Approximate values from a learned model for possibly hypothetical materials (not simulated directly):

We ran ML-r2SCAN+rVV10 on the tetragonal Gd2BiO2(101)/rhombohedral RbTmS2(0001) interface (remark: this method failed a lab check) and found that its work of separation is 0.3 J/m^2.

We ran ML-r2SCAN+rVV10 on the rhombohedral KPrS2(0001)/SiO2(001) [P4_32_12] interface (remark: this method failed a lab check) and found that its work of separation is 0.9 J/m^2.

When P21/m PbTi3O7(001) on I4/mcm TiSb2(112) is calculated with ML-r2SCAN+rVV10 (remark: this method failed a lab check), the work of separation is 1.1 J/m^2.

When the tetragonal Zr2Si(001)/hexagonal MoSe2(0001) interface is calculated with ML-r2SCAN+rVV10 (remark: this method failed a lab check), the work of separation is 1.7 J/m^2.